Calculated results with some random noise added

polar orthorhombic HfO2 [Pca21], Sr on Hf's site next to Ta on Hf's site; approximate HSE06 (remark: some electrons of Sr_Hf–Ta_Hf(-5) may be the host's own; Sr_Hf–Ta_Hf(-5) may not be converged; some electrons of Sr_Hf–Ta_Hf(-6) may be the host's own; Sr_Hf–Ta_Hf(-6) may not be converged); transition level above valence band (-5/-6): 5.73 eV
wurtzite AlN [P63mc], 1NN complex of one Si atom in place of a host Al atom with Ge substituting for Al; approximate HSE06; E_C − ε(+2/0): 1.49 eV